Estimates, from a fitted model

For each compound: ML-estimated highest phonon frequency [THz]; ML-estimated thermal conductivity [W/(m K)]; ML-estimated enthalpy of formation [eV/atom]
Li2BaW2O8: 27.9, 1.62, -2.6
CSb2O6: 44.7, 3.00, -1.5
monoclinic Br6CrLa4 (C2/c): 6.50, 0.99, -1.8
OsC4: 36.5, 78, 0.16
CoPb2SO6: 34.2, 1.36, -1.4
Zn0.7Mn0.3Te: 6.05, 3.42, -0.57
tetragonal BiTa (I4_1md): 5.71, 6.0, 0.03
hexagonal EuCl2.98H0.02 (P6_3/m): 9.65, 1.38, -2.4